film of α-Al(110) on TiAl3-type NbGa₃(112) by ML-r²SCAN+rVV10 (remark: this method failed a lab check) => work of separation W_sep 2.33 J/m^2
C14H17Cl3CuN2O2 (P-1) by ML-r²SCAN+rVV10 => electron effective mass 22.0 mₑ
K0.5Na0.5TaO3/PbHf0.75Ti0.25O3 on NdScO3(001) by an ML model of a dielectric-dependent hybrid+SOC (remark: this method failed a lab check) => hole barrier from K₀.₅Na₀.₅TaO₃ into PbHf₀.₇₅Ti₀.₂₅O₃ -0.99 eV
amorphous tungsten titanium niobium oxide (Ti/(W+Ti+Nb) = 0.3, Nb/(W+Ti+Nb) = 0.24) by ML-r²SCAN+rVV10 (remark: a learned potential made the glass) => tensile modulus 51.7 GPa